Y2GeIn (space group #123) | ML-r2SCAN meta-GGA | reflectance at a wavelength of 650 nm 51.0 %
Y5Sc5Zn8Si2 (space group Pmmm) | ML-r2SCAN meta-GGA | bulk modulus of elasticity 75 GPa
Al4Zn3In4NiO16 (space group #2), H_i, in the growth regime where the defect forms most readily | ML-r2SCAN with HSE06 band edges (remark: further charges may be stable) | energy of formation for net charge +1 with the electron chemical potential at the VBM -1.30 eV
Na6SbP2S3 (space group C2/m) | ML-r2SCAN+rVV10 | fraction of incident sunlight absorbed by an opaque specimen 76.4 %
BiPaO4 (space group C2/c), at 300 K | ML-r2SCAN meta-GGA | ω at 50% κ_ph accumulation 59.4 cm^-1
SiSn4GeO12 (space group #4) | ML-r2SCAN meta-GGA | volume per atom 11.0 Å³/atom
Ra2(OH)2ICl (space group #156) | ML-r2SCAN meta-GGA | valence-band separation E_v1 − E_v2 0.002 eV
CaNb2Bi2 intermetallic (space group #11) | ML-r2SCAN meta-GGA | zero-point vibrational energy (ZPVE) 23.7 meV atom⁻¹